Task: estimate the ML model of a dielectric-dependent hybrid + spin-orbit coupling result for SrHf0.5Sn0.5O3/BaTiO3 on La0.5Y0.5ScO3(001) (remark: this method failed a lab check).
Answer: barrier height for electrons going from the first layer to the second layer -2.70 eV

Task: estimate the ML model of a dielectric-dependent hybrid + spin-orbit coupling result for the β-(AlxIn1−x)2O3 (x = 0.75)/β-(InxGa1−x)2O3 (x = 0.125) interface, (−201) orientation, at the in-plane lattice constant of β-AlIn0.25Ga0.75O3 (remark: this method failed a lab check).
Answer: barrier height for electrons going from the first layer to the second layer -1.03 eV

Task: estimate the ML model of a dielectric-dependent hybrid + spin-orbit coupling result for Y0.5Bi0.5LuO3/LaScO3 on BaHf0.75Sn0.25O3(001) (remark: this method failed a lab check).
Answer: barrier height for electrons going from the first layer to the second layer 0.94 eV

Q: What does an ML model of a dielectric-dependent hybrid + spin-orbit coupling give for the BaHfxTi1−xO3 (x = 0.75)/PbZrO3 interface, (001) orientation, at the in-plane lattice constant of KNbO3 (remark: this method failed a lab check)?
A: The barrier height for electrons going from the first layer to the second layer is -0.36 eV.

Q: What does an ML model of a dielectric-dependent hybrid + spin-orbit coupling give for β-Al0.25In0.5Ga1.25O3/β-In0.25Ga1.75O3 on β-Ga2O3(−201) (remark: this method failed a lab check)?
A: The barrier height for electrons going from the first layer to the second layer is 0.00 eV.

Task: estimate the ML model of a dielectric-dependent hybrid + spin-orbit coupling result for KNbO3/K0.5Ag0.5TaO3 on Ba0.5Sr0.5TiO3(001) (remark: this method failed a lab check).
Answer: barrier height for electrons going from the first layer to the second layer 0.77 eV

Q: What does an ML model of a dielectric-dependent hybrid + spin-orbit coupling give for Sr0.5Pb0.5Sn0.75Ti0.25O3/Ba0.5Sr0.5Zr0.75Hf0.25O3 on BiGaO3(001) (remark: this method failed a lab check)?
A: The barrier height for electrons going from the first layer to the second layer is 0.50 eV.

Task: estimate the ML model of a dielectric-dependent hybrid + spin-orbit coupling result for the β-Al0.75In0.5Ga0.75O3/β-AlGaO3 interface, (001) orientation, at the in-plane lattice constant of β-Al0.5Ga1.5O3 (remark: this method failed a lab check).
Answer: barrier height for electrons going from the first layer to the second layer 0.94 eV

Task: estimate the ML model of a dielectric-dependent hybrid + spin-orbit coupling result for the β-(AlxGa1−x)2O3 (x = 0.625)/β-Al1.25In0.5Ga0.25O3 interface, (−201) orientation, at the in-plane lattice constant of β-Al1.25In0.5Ga0.25O3 (remark: this method failed a lab check).
Answer: barrier height for electrons going from the first layer to the second layer -0.33 eV

Q: What does an ML model of a dielectric-dependent hybrid + spin-orbit coupling give for the PbZrxTi1−xO3 (x = 0.25)/KNbO3 interface, (001) orientation, at the in-plane lattice constant of KTaO3 (remark: this method failed a lab check)?
A: The barrier height for electrons going from the first layer to the second layer is -0.42 eV.

Q: What does an ML model of a dielectric-dependent hybrid + spin-orbit coupling give for the BaTiO3/PbHfxSn1−xO3 (x = 0.75) interface, (001) orientation, at the in-plane lattice constant of PrScO3 (remark: this method failed a lab check)?
A: The barrier height for electrons going from the first layer to the second layer is 0.52 eV.

Task: estimate the ML model of a dielectric-dependent hybrid + spin-orbit coupling result for SrTiO3/LaAl0.5Y0.5O3 on SrTiO3(001) (remark: this method failed a lab check).
Answer: barrier height for electrons going from the first layer to the second layer 3.01 eV

Task: estimate the ML model of a dielectric-dependent hybrid + spin-orbit coupling result for the BaTiO3/Ba0.5Sr0.5Hf0.25Ti0.75O3 interface, (001) orientation, at the in-plane lattice constant of KTa0.5Nb0.5O3 (remark: this method failed a lab check).
Answer: barrier height for electrons going from the first layer to the second layer 0.08 eV

Q: What does an ML model of a dielectric-dependent hybrid + spin-orbit coupling give for the SrHfxGe1−xO3 (x = 0.5)/YScO3 interface, (001) orientation, at the in-plane lattice constant of SrTiO3 (remark: this method failed a lab check)?
A: The barrier height for electrons going from the first layer to the second layer is 0.24 eV.

Q: What does an ML model of a dielectric-dependent hybrid + spin-orbit coupling give for the CaZrO3/NaTaxSb1−xO3 (x = 0.5) interface, (001) orientation, at the in-plane lattice constant of Ba0.5Pb0.5TiO3 (remark: this method failed a lab check)?
A: The barrier height for electrons going from the first layer to the second layer is -1.34 eV.

Task: estimate the ML model of a dielectric-dependent hybrid + spin-orbit coupling result for K0.5Na0.5NbO3/AgTa0.25Nb0.75O3 on SrSn0.25Ti0.75O3(001) (remark: this method failed a lab check).
Answer: barrier height for electrons going from the first layer to the second layer 0.04 eV

Task: estimate the ML model of a dielectric-dependent hybrid + spin-orbit coupling result for the β-Al0.75In0.5Ga0.75O3/β-AlxIn1−xGaO3 (x = 0.75) interface, (−201) orientation, at the in-plane lattice constant of β-Al1.25In0.5Ga0.25O3 (remark: this method failed a lab check).
Answer: barrier height for electrons going from the first layer to the second layer 0.26 eV

Task: estimate the ML model of a dielectric-dependent hybrid + spin-orbit coupling result for the YxBi1−xGaO3 (x = 0.5)/SrxCa1−xSnO3 (x = 0.5) interface, (001) orientation, at the in-plane lattice constant of KTa0.5Nb0.5O3 (remark: this method failed a lab check).
Answer: barrier height for electrons going from the first layer to the second layer -1.09 eV

Task: estimate the ML model of a dielectric-dependent hybrid + spin-orbit coupling result for the PbTiO3/PbHfO3 interface, (001) orientation, at the in-plane lattice constant of CaTiO3 (remark: this method failed a lab check).
Answer: barrier height for electrons going from the first layer to the second layer 0.37 eV

Task: estimate the ML model of a dielectric-dependent hybrid + spin-orbit coupling result for the NaxAg1−xTaO3 (x = 0.5)/BaxSr1−xTiO3 (x = 0.5) interface, (001) orientation, at the in-plane lattice constant of KNbO3 (remark: this method failed a lab check).
Answer: barrier height for electrons going from the first layer to the second layer -0.36 eV

Task: estimate the ML model of a dielectric-dependent hybrid + spin-orbit coupling result for KTa0.5Sb0.5O3/Ba0.5Sr0.5Ti0.25Ge0.75O3 on CaZr0.5Ge0.5O3(001) (remark: this method failed a lab check).
Answer: barrier height for electrons going from the first layer to the second layer -0.87 eV

Q: What does an ML model of a dielectric-dependent hybrid + spin-orbit coupling give for CaSnO3/KTa0.25Nb0.75O3 on KTa0.25Nb0.75O3(001) (remark: this method failed a lab check)?
A: The barrier height for electrons going from the first layer to the second layer is -1.05 eV.

Q: What does an ML model of a dielectric-dependent hybrid + spin-orbit coupling give for the PbTiO3/SrZrxHf1−xO3 (x = 0.75) interface, (001) orientation, at the in-plane lattice constant of Ba0.5Sr0.5ZrO3 (remark: this method failed a lab check)?
A: The barrier height for electrons going from the first layer to the second layer is 2.23 eV.

Task: estimate the ML model of a dielectric-dependent hybrid + spin-orbit coupling result for the β-AlInxGa1−xO3 (x = 0.25)/β-AlGaO3 interface, (010) orientation, at the in-plane lattice constant of β-In0.25Ga1.75O3 (remark: this method failed a lab check).
Answer: barrier height for electrons going from the first layer to the second layer 0.40 eV